Learned estimates of DFT results (not calculations).

We ran ML-HSE06 with spin–orbit coupling on InAs0.75P0.25/In0.125Al0.6875Ga0.1875As0.625Sb0.375 on InP(001) (remark: this method failed a lab check) and found that its electron barrier from the first layer into the second is 1.0 eV.
When (In₂O₃)₀.₃₉₉(WO₃)₀.₂₅₂(ZnO)₀.₁₉₆(SnO₂)₀.₁₅₄ glass is calculated with ML-r2SCAN+rVV10 (remark: a learned potential made the glass), the density is 6.8 g/cm³.
When the BaₓCa₁₋ₓHfO₃ (x = 0.5)/BaₓPb₁₋ₓTiO₃ (x = 0.5) heterojunction, (001) orientation, at the in-plane lattice constant of KNbO₃ is calculated with an ML model of a dielectric-dependent hybrid with spin–orbit coupling (remark: this method failed a lab check), the electron barrier from the first layer into the second is -2.1 eV.
When monolayer indium monoselenide contacted by molybdenum disilicide (110) is calculated with ML-r2SCAN+rVV10, the unrelaxed work of separation is 0.8 J/m².
We ran ML-r2SCAN+rVV10 on Si₂₄Sb₁₁Te₁₃Se₅₂ glass (remark: a learned potential made the glass) and found that its formation energy is -0.3 eV/atom.
We ran ML-r2SCAN on (Ta₂O₅)₀.₅₂₂(Ga₂O₃)₀.₂₄₈(GeO₂)₀.₂₃ glass (remark: a learned potential made the glass) and found that its static dielectric constant is 14.
We ran ML-r2SCAN on Rb₂Ta₂Si₂SnO₁₂ in No. 5 and found that its mean electron mass is 1.5 m_e.
We ran ML-r2SCAN on the (010) face of Sc-Rh-Al compound ScRh₂Al₃ in No. 65 and found that its surface energy is 1.6 J/m2.
We ran ML-r2SCAN+rVV10 on (Al₂O₃)₀.₄₄₆(K₂O)₀.₁₈₇(In₂O₃)₀.₁₅₂(ZrO₂)₀.₂₁₄ glass (remark: a learned potential made the glass) and found that its Young's modulus is 85 GPa.
When Fe₂SrSi₂O₈ in No. 164 is calculated with ML-r2SCAN, the energy of formation is -2.6 eV/atom.
We ran ML-HSE06 on Pd on O's site in C8H12Br2O4 in P21/c (remark: further charges may be stable) and found that its transition level above valence band (0/-1) is 3.7 eV.
We ran ML-r2SCAN on (Li,Zr)Ox-inserted amorphous SiO₂/HfO₂ (inserted cations: 50% Li, 50% Zr) (remark: a learned potential made the glass; this method failed a lab check; the HfO2 is largely crystalline) and found that its threshold shift is -0.56 V.
We ran ML-r2SCAN+rVV10 on tin(100) in contact with N-terminated ditantalum nitride (1̄21̄1) (ε-Fe2N type) (remark: this method failed a lab check) and found that its work of separation is 1.9 J/m².
We ran ML-r2SCAN on BeTa/silica (remark: a learned potential made the glass) and found that its unrelaxed work of separation is 2.3 J/m².
When NiGe on AlN(0001) is calculated with ML-r2SCAN, the interface energy is 2.2 J/m².
When InSb7As8 in P21/c is calculated with ML-r2SCAN, the mean lattice thermal conductivity with one isotope of each element at 300 K by the Boltzmann equation in r2SCAN is 2.5 W/(m K).
We ran ML-r2SCAN+rVV10 on (Al₂O₃)₀.₇₆(La₂O₃)₀.₁₈(Sc₂O₃)₀.₀₆ glass (remark: a learned potential made the glass) and found that its Young's modulus is 123 GPa.
When the SiO₁.₄₅N₀.₃₆/monolayer tungsten disulfide heterojunction is calculated with ML-r2SCAN with hybrid band edges (remark: a learned potential made the glass; this method failed a lab check), the electron barrier is 2.5 eV.
When Rb₂PuO₄ (rubidium plutonium oxide) in No. 139 is calculated with ML-PBE0, the predicted band gap is 3.4 eV.
We ran ML-r2SCAN on La₃AuSi₃ (lanthanum gold silicide) in No. 44 and found that its energy of formation is -0.8 eV/atom.
We ran ML-r2SCAN with HSE06's shift on amorphous Si83Mg17 oxynitride with 28% N (remark: a learned potential made the glass; this method failed a lab check) and found that its predicted Tauc gap is 5.6 eV.
When the (0001) face of Ru-Cu compound Ru₈Cu in No. 164 is calculated with ML-r2SCAN, the surface energy is 1.7 J/m2.
We ran ML-r2SCAN on W₇₁Zr₁₆Ta₁₃ glass (remark: a learned potential made the glass) and found that its density is 15.6 g/cm³.
When NiRaAtO₆ in No. 5 is calculated with ML-r2SCAN, the energy of formation is -1.2 eV/atom.